Rough figures, taken from calculations and perturbed at random

Calculations on the Si_Ga-C_O associate in monoclinic Ga2O3 with approximate DFT-HSE06 (remark: C_O–Si_Ga(+5) may not be converged) yield an E_b (positive = bound) for C_O⁺⁴ + Si_Ga⁺¹ -> (C_O-Si_Ga)⁺⁵ of -0.66 eV. Calculations on the In_Ga-As_Ga associate in ZB GaAs with approximate DFT-HSE06 yield an E_b (positive = bound) for As_Ga⁺¹ + In_Ga⁰ -> (As_Ga-In_Ga)⁺¹ of 0.06 eV. Calculations on a vacancy of Zn next to a vacancy of Zn in zinc-blende ZnSe [F-43m] with approximate DFT-HSE06 (remark: v_Zn–v_Zn can rearrange into a lower defect) yield an E_b (positive = bound) for E_F = E_v + E_g/2 of -0.23 eV. With approximate DFT-r2SCAN, we obtain for vacancy-assisted diffusion of substitutional sulfur on phosphorus sites in zinc-blende InP [F-43m] (neutral charge state) a migration barrier in all three dimensions of 2.56 eV. Calculations on Ge on Al's site next to Hf on Al's site in wurtzite AlN [P63mc] with approximate DFT-HSE06 yield an E_b (positive = bound) for Ge_Al⁻¹ + Hf_Al⁰ -> (Ge_Al-Hf_Al)⁻¹ of 1.06 eV. With approximate DFT-HSE06, we obtain for Ti on Hf's site next to interstitial H in HfZrO4 [Pc] (an ordered alloy) a transition level ε(+1/0) measured from the VBM of 3.58 eV. Calculations on the N_O-Mg_Hf associate in ferroelectric orthorhombic HfO2 with approximate DFT-HSE06 (remark: the host may rearrange around Mg_Hf–N_O(+5); Mg_Hf–N_O(+5) may not be converged) yield a transition level ε(+5/+3) measured from the VBM of 0.64 eV. Calculations on Re on W's site next to interstitial H in 2H-WSe2 [P63/mmc] with approximate DFT-HSE06 (remark: the donor level of Re_W is probably too deep) yield an E_b (positive = bound) for p-type limit, E_F = E_v of 0.16 eV. Calculations on Si migration by the interstitial mechanism in YF3 [Pnma] (orthorhombic, charge 0) with approximate DFT-HSE06 yield a migration barrier along [0 1 0] of 1.03 eV. Calculations on the B_Ga-As_N associate in wurtzite GaN [P63mc] with approximate DFT-HSE06 yield an E_b (positive = bound) for n-type limit, E_F = E_c of 0.73 eV. With approximate DFT-HSE06, we obtain for B on Si's site next to Ge on Si's site in beta-Si3N4 [P63/m] (remark: some electrons of B_Si–Ge_Si(-3) may be the host's own) an E_b (positive = bound) for n-type limit, E_F = E_c of -0.53 eV. Calculations on the N_O-Al_Ga associate in ZnGaInO4 [P2/m] (ordered alloy phase) with approximate DFT-HSE06 yield an E_b (positive = bound) for E_F = E_v + E_g/2 of -0.26 eV. With approximate DFT-HSE06, we obtain for the H_i-V_Al associate in θ-Al2O3 a transition level ε(0/−1) measured down from the CBM of 5.63 eV. Calculations on the Mo_In-Ge_In associate in bixbyite In2O3 with approximate DFT-HSE06 yield an E_b (positive = bound) for Ge_In⁺¹ + Mo_In⁺² -> (Ge_In-Mo_In)⁺³ of -0.35 eV. With approximate DFT-r2SCAN, we obtain for interstitial potassium (K_i) diffusion in zinc-blende GaSb [F-43m] (1+ charge state) a migration barrier in all three dimensions of 1.09 eV. With approximate DFT-HSE06, we obtain for interstitial hydrogen (H_i) diffusion in bixbyite Sc2O3 [Ia-3] (1+ charge state) a migration barrier in all three dimensions of 1.07 eV.